Rough figures, taken from calculations and perturbed at random

- La2O3 (P-3m1), interstitial Pt diffusion, hexagonal, charge 0: approximate r2SCAN migration barrier (within the (0 0 1) plane) 0.98 eV
- 2H-WSe2 (P63/mmc), single H interstitial and the P_Se substitutional defect side by side: approximate HSE06 binding energy (positive if they attract) (between neutral defects) 2.3 eV
- ZnS (F-43m), O interstitial in the -2 charge state, zinc-blende: approximate r2SCAN migration barrier (in all three dimensions) 1.8 eV
- zinc-blende SiGe (F-43m), Ga on the Si sublattice as a nearest neighbour of As occupying one Si site, an ordered alloy: approximate HSE06 (remark: As_Si–Ga_Si(0) can rearrange into a lower defect) binding energy (positive if they attract) (Fermi level at the valence band's top) 0.28 eV